Values estimated by a neural network for known or invented materials

We ran ML-r2SCAN+rVV10 on the (0001) surface of ScHfAsP (space group R3m) and found that its vacuum work function is 5.10 eV. When Nb4Mo3Ir (space group Pmmm) is calculated with ML-DFT-r2SCAN, the shear modulus is 94 GPa. We ran ML-r2SCAN with HSE06's shift on In<sub>0.73</sub>Si<sub>0.18</sub>W<sub>0.05</sub>Sn<sub>0.04</sub>O<sub>x</sub> glass (remark: a learned potential made the glass; this method failed a lab check) and found that its estimated optical gap E<sub>opt</sub> from Tauc extrapolation is 2.95 eV. We ran ML-r2SCAN with HSE06 band edges on Cl on O's site in GeO2 (space group P42/mnm) (remark: further charges may be stable) and found that its ε(0/+) − E<sub>v</sub> is 3.73 eV. We ran ML-r2SCAN+rVV10 on Sb<sub>2</sub>S<sub>3</sub>(101) on WS<sub>2</sub>(0001) (remark: this method failed a lab check) and found that its W<sub>sep</sub> is 0.22 J m⁻². When a dilute Ti solute in Nb (space group Im-3m) is calculated with ML-DFT-r2SCAN, the ΔH<sub>sol</sub> (elemental solute reference) is 0.20 eV. When Ti5BaW4 (space group P4/mmm) is calculated with ML-DFT-r2SCAN, the shear modulus is 37.0 GPa. We ran ML-DFT-r2SCAN on AgCaF<sub>6</sub>Y (space group P4<sub>2</sub>nm) and found that its conduction-band effective mass is 0.66 m_0.